Calculated results with some random noise added

approximate HSE predicts that Cl on C's site next to interstitial C in 4H-SiC [P63mc] (remark: Cl_C–C_i(0) has rearranged away from the named sites) has a pair binding energy for Cl(C) (q = 0) + Cᵢ (q = 0) → (Cl(C)-Cᵢ) (q = 0) (positive means attraction) of 3.75 eV. approximate HSE predicts that the complex formed by a Ti atom occupying a Hf lattice site and a N atom occupying an O lattice site (TiHf–NO) in polar orthorhombic HfO₂ [Pca2₁] has a pair binding energy for N(O) (q = +3) + Ti(Hf) (q = 0) → (N(O)-Ti(Hf)) (q = +3) (positive means attraction) of 1.66 eV.